Estimated by a model fitted to DFT

crystal & system & method & result \\
\hline
polar orthorhombic HfO2 & Na_i interstitial beside a Ta_Hf substitution & estimated HSE06 & binding energy of the -4 complex 1.47 eV \\
theta-Al2O3 & nearest-neighbor pair of a Re atom occupying an Al site and a C_Al substitution & estimated HSE06 & charge-neutral pair binding energy 1.16 eV \\